# Neural-network predictions for materials that may not exist

Crystal, Space group, Theory, Result
Al4 Ca1 O7, Cmcm, ML-r²SCAN, amorphous limit of the lattice thermal conductivity 1.7 W/m-K
Pb6SiO8, P43212, ML-HSE, estimated min. direct gap 3.2 eV
Ba6 Br3 P1 Rh2, C2/m, ML-r²SCAN+rVV10, K 29 GPa
Ca2 Cr1 O6 Ta1, I4/m, ML-r²SCAN+U shifted to the HSE06 gap, refractive-index anisotropy at 589 nm 0.015
ErZrAl2Ni3IrAu2, Amm2, ML-r²SCAN, perceptual lightness L* 78
Ga1 Mg1 N2 Ti4, P-6m2, ML-r²SCAN, imaginary part of the dielectric constant at a wavelength of 633 nm 19
B1 Mn4 Sc1, P6/mmm, ML-r²SCAN, unscreened Drude plasma energy 2.3 eV
Ca3 Er4 Se9, R32, ML-r²SCAN, maximum effective transverse piezoelectric stress constant of a clamped thin film 0.21 C m⁻²